Estimates for ideal, clean interfaces

| Compound | Theory | W_sep [J/m^2] |
|---|---|---|
| P4/nmm barium hydride bromide (001)/Pm-3m strontium zirconate (100) | ML-r2SCAN+rVV10 | 0.46 |